{"compound": "Im-3m Mo(110) on P4/nmm LaCuOSe(101)", "method": "ML-r²SCAN+rVV10 with HSE06 band edges", "remark": "this method failed a lab check", "electron barrier [eV]": 1.29}
{"compound": "ZnxCd1−xSe (x = 0.875)/Si heterojunction on MgS0.6875Se0.3125(110)", "method": "ML-HSE06+SOC", "remark": "this method failed a lab check", "hole barrier from the first layer into the second [eV]": -0.91}
{"compound": "MnSO4·Cs2O", "space_group": "#15", "method": "ML-r²SCAN+U and HSE06", "static permittivity": 7.4}
{"compound": "Rb2HfS4", "space_group": "#61", "method": "ML-r2SCAN", "electronic permittivity by r2SCAN": 4.21}
{"compound": "CdCoRhO4", "space_group": "#74", "method": "ML-HSE06", "predicted band gap [eV]": 2.58}
{"compound": "K2ScIO6", "space_group": "Fm-3m", "system": "at 300 K", "method": "ML-r2SCAN", "isotopically pure lattice thermal conductivity [W/(m K)]": 9.9}
{"compound": "CeCrN2", "space_group": "#14", "method": "ML-r2SCAN", "static permittivity": 37.1}
{"compound": "Ge5H4N4S", "space_group": "#72", "method": "ML-r²SCAN+rVV10", "mean electron mass [m_e]": 0.93}
{"compound": "Mg8Sc15InO32", "space_group": "R-3m", "method": "ML-PBE0", "static permittivity": 12.8}
{"compound": "InHf4S8", "space_group": "#216", "method": "ML-r2SCAN", "plasma frequency [eV]": 2.13}
{"compound": "Ni(111)/Ti-terminated 211 MAX-type Ti2AlN(0001)", "method": "ML-r²SCAN+rVV10", "remark": "this method failed a lab check", "work of separation [J/m²]": 5.62}
{"compound": "SixHf1−xO2 (x = 0.9) deposited on Ge7Sn", "method": "ML-r²SCAN with hybrid band edges", "remark": "a learned potential made the glass; this method failed a lab check", "electron barrier [eV]": 4.55}
{"compound": "TiHfSe2", "space_group": "I41/amd", "system": "(100) surface", "method": "ML-r2SCAN", "work function [eV]": 3.43}
{"compound": "KAg(NO3)2 (potassium silver nitrate)", "space_group": "#14", "system": "neutral oxygen-site vacancy, O-rich", "method": "ML-r2SCAN", "defect formation energy [eV]": 1.05}
{"compound": "β-Ga2O3/β-AlGaO3 on β-In0.25Ga1.75O3(010)", "method": "an ML model of a dielectric-dependent hybrid+SOC", "remark": "this method failed a lab check", "electron barrier from the first layer into the second [eV]": 1.02}
{"compound": "TiBeGa8C9", "space_group": "#1", "method": "ML-HSE06", "predicted band gap [eV]": 1.01}
{"compound": "NbAl2Zn4InPd8", "space_group": "#164", "method": "ML-r2SCAN", "bulk modulus [GPa]": 159}
{"compound": "Ba2CaO3", "space_group": "C2/c", "method": "ML-r2SCAN", "hole mass [m_e]": 2.69}
{"compound": "silicon aluminum strontium oxynitride glass (Si0.47Al0.43Sr0.1O1.491N0.13)", "method": "ML-HSE06", "remark": "a learned potential made the glass", "predicted gap with tail states [eV]": 4.82}
{"compound": "La2CrC2", "space_group": "#136", "method": "ML-r2SCAN", "bulk modulus [GPa]": 98}
{"compound": "Si0.34Zr0.29Al0.27Ti0.1Ox glass", "method": "ML-r²SCAN+rVV10", "remark": "a learned potential made the glass", "Young's modulus [GPa]": 101}
{"compound": "PdCo4Pt2Se12", "space_group": "#12", "method": "ML-r²SCAN+rVV10", "energy of formation [eV/atom]": -0.36}
{"compound": "Sr6YGa(BO3)6(11-20) surface", "space_group": "#148", "system": "from the bulk band edges", "method": "ML-HSE06", "ionization energy [eV]": 5.06}
{"compound": "solid solution of selenium in titanium at a temperature of 450 K", "method": "ML-r2SCAN", "free energy of segregation to grain boundaries [eV]": -0.60}
{"compound": "Ba2AuAl2(10-2) surface", "space_group": "#15", "method": "ML-r2SCAN", "work function [eV]": 2.56}
{"compound": "Cr2AuAl", "space_group": "P4mm", "method": "ML-r2SCAN", "predicted band gap [eV]": 0.00}
{"compound": "Bi(0001)/rock salt-type NaCl(001)", "method": "ML-r²SCAN+rVV10 with HSE06 band edges", "electron barrier [eV]": 3.16}
{"compound": "cubic K2S(111)/cubic GaN(111)B, fit 3", "method": "ML-r²SCAN+rVV10 with HSE06 band edges", "valence offset (film less substrate) [eV]": -1.07}
{"compound": "NbOCl2 bilayer", "method": "ML-r²SCAN+rVV10", "remark": "this method failed a lab check", "work of separation [J/m²]": 0.218}
{"compound": "CoAsP", "space_group": "#4", "method": "ML-r2SCAN", "energy of formation [eV/atom]": -0.37}
{"compound": "cubic CeO2(111) deposited on cubic GaP(111)A, fit 2", "method": "ML-r²SCAN+rVV10", "remark": "this method failed a lab check", "work of separation [J/m²]": 1.48}
{"compound": "SiO2/WRu interface", "method": "ML-r2SCAN", "remark": "a learned potential made the glass; this method failed a lab check", "effective work function [eV]": 4.21}